Within ML-r2SCAN+rVV10 with HSE06 band edges, the PdBi₂/single-layer MoS₂ contact (remark: this method failed a lab check) is found to have a φBn of 0.24 eV.
Within ML-r2SCAN+rVV10 with HSE06 band edges, the Hf(0001)/single-layer BiOI contact (remark: this method failed a lab check) is found to have a φBn of -0.71 eV.
the Ta(110)/single-layer PtS₂ contact was studied in ML-r2SCAN+rVV10 with HSE06 band edges (remark: this method failed a lab check), where its φBn equals 1.95 eV.
Within ML-r2SCAN+rVV10 with HSE06 band edges, the ZrTe₂/single-layer ZrSe₃ contact (remark: this method failed a lab check) is found to have a φBn of 0.45 eV.
Within ML-r2SCAN+rVV10 with HSE06 band edges, the Re(101̄0)/single-layer antimonene contact (remark: this method failed a lab check) is found to have a φBn of 0.99 eV.
the CuZn(110)/single-layer WSi₂N₄ contact was studied in ML-r2SCAN+rVV10 with HSE06 band edges (remark: this method failed a lab check), where its φBn equals 1.49 eV.
Within ML-r2SCAN+rVV10 with HSE06 band edges, monolayer GaTe on Pd(110) (remark: this method failed a lab check) is found to have a φBn of 0.98 eV.
Within ML-r2SCAN+rVV10 with HSE06 band edges, monolayer MoSSe (Se side down) on Al(110) (remark: this method failed a lab check) is found to have a φBn of 0.59 eV.